- BaAu2SnTe3S in P1, at 300 K: ML-r2SCAN+rVV10 isotopically pure lattice thermal conductivity 0.5 W/(m K)
- Rb4Zn2Hg7Te2I18 in P-1, #2, T = 300 K: ML-r2SCAN+rVV10 isotopically pure lattice thermal conductivity 0.24 W/(m K)